Estimated by a model fitted to DFT

- cubic Co₂MnGa(110)/cubic iridium(110) interface: ML-estimated r²SCAN+rVV10 W_sep 5.33 J/m2
- cubic LaPd₃(100)/trigonal tantalum hemicarbide (011̄1) interface: ML-estimated r²SCAN+rVV10 W_sep 3.87 J/m2
- orthorhombic chromium monoboride (010)/L10 NbIr(100) interface: ML-estimated r²SCAN+rVV10 W_sep 5.56 J/m2
- Li(110) on WB(112) (α-MoB structure): ML-estimated r²SCAN+rVV10 (remark: this method has passed no lab check, and failed one on pairs that react) W_sep 2.4 J/m2
- trigonal zirconium ditelluride (0001)/rhombohedral strontium cyanamide (112̄0) interface: ML-estimated r²SCAN+rVV10 (remark: this method failed a lab check: work of separation) W_sep 0.36 J/m2
- orthorhombic barium iodide (100)/defect chalcopyrite zinc aluminum selenide (100) interface: ML-estimated r²SCAN+rVV10 W_sep 0.67 J/m2
- hexagonal PtSb(101̄1)/hexagonal Ta₄AlC₃(0001) interface: ML-estimated r²SCAN+rVV10 W_sep 3.58 J/m2
- Pm-3m TiRe(110) on Pm-3n Nb3Pt(110): ML-estimated r²SCAN+rVV10 W_sep 5 J/m2
- Pm-3m HfRu(100) on Fm-3m CeO2(111): ML-estimated r²SCAN+rVV10 (remark: this method failed a lab check: work of separation) W_sep 3.56 J/m2
- α-Pa(110)/rhombohedral Ti₅Al₂C₃(0001) interface: ML-estimated r²SCAN+rVV10 W_sep 3.54 J/m2
- rhombohedral Sb₂Te₂Se(0001)/zircon-type calcium chromate (100) interface: ML-estimated r²SCAN+rVV10 W_sep 0.31 J/m2
- P6/mmm ZrB2(10-11) on Pm-3m HfRu(100): ML-estimated r²SCAN+rVV10 W_sep 4.52 J/m2
- hexagonal vanadium diboride (101̄2)/cubic iron monosilicide (100) interface: ML-estimated r²SCAN+rVV10 (remark: this method failed a lab check: work of separation) W_sep 4.49 J/m2
- AlB2-type yttrium disilicide (112̄0)/rhombohedral barium hexafluorosilicate (112̄0) interface: ML-estimated r²SCAN+rVV10 (remark: this method failed a lab check: work of separation) W_sep 0.41 J/m2
- R-3m Bi(0001) on Fm-3m ZrB12(111): ML-estimated r²SCAN+rVV10 W_sep 1.16 J/m2
- P21/m HfTe3(001) on R32 Ni3Se2(10-11): ML-estimated r²SCAN+rVV10 W_sep 0.56 J/m2
- cubic LaPt₂(100)/α-Ga(001) interface: ML-estimated r²SCAN+rVV10 W_sep 2.41 J/m2
- I4/mmm Sr2TiO4(001) on P21/m Bi2In4S9(100): ML-estimated r²SCAN+rVV10 W_sep 0.52 J/m2
- nickel monoaluminide (110)/B-terminated magnesium diboride (0001) (aluminium diboride type) stack: ML-estimated r²SCAN+rVV10 (remark: this method has passed no lab check, and failed one on pairs that react) W_sep 4.08 J/m2
- R-3m KNdTe2(10-11) on P42/nmc ZrO2(100): ML-estimated r²SCAN+rVV10 W_sep 0.71 J/m2
- Pm-3m FeNi3(111) on P63/mmc Ti3Al(0001): ML-estimated r²SCAN+rVV10 W_sep 4.87 J/m2
- Pm-3n Nb3Sn(100) on R-3m AgScO2(01-12): ML-estimated r²SCAN+rVV10 (remark: this method failed a lab check: work of separation) W_sep 2.25 J/m2
- tetragonal Zr₃Te(101)/hexagonal palladium monotelluride (101̄0) interface: ML-estimated r²SCAN+rVV10 W_sep 2.45 J/m2
- indium monoselenide (0001) (P6₃/mmc)/rhombohedral RbDyS₂(0001) interface: ML-estimated r²SCAN+rVV10 W_sep 0.24 J/m2
- rhombohedral antimony(0001)/orthorhombic YCuS₂(001) interface: ML-estimated r²SCAN+rVV10 (remark: this method failed a lab check: work of separation) W_sep 0.36 J/m2
- Pm-3m NbIr3(111) on Cmcm InBr(010): ML-estimated r²SCAN+rVV10 (remark: this method failed a lab check: work of separation) W_sep 1.38 J/m2
- I4/mcm CoSn2(110) on I41/amd Sn(101): ML-estimated r²SCAN+rVV10 W_sep 1.46 J/m2
- tetragonal Zr₂Ni(110)/bcc cesium(100) interface: ML-estimated r²SCAN+rVV10 W_sep 0.81 J/m2
- cubic NiMnSb(100)/tetragonal zinc diphosphide (001) interface: ML-estimated r²SCAN+rVV10 (remark: this method failed a lab check: work of separation) W_sep 1.75 J/m2
- cubic iron(110)/wurtz-stannite copper zinc silicon sulfide (010) interface: ML-estimated r²SCAN+rVV10 (remark: this method failed a lab check: work of separation) W_sep 1.38 J/m2
- cubic rubidium iodide (100)/monoclinic scandium tantalate (110) interface: ML-estimated r²SCAN+rVV10 W_sep 0.34 J/m2
- orthorhombic Sr₂SnS₄(100)/CsCl-type thallium chloride (110) interface: ML-estimated r²SCAN+rVV10 W_sep 0.5 J/m2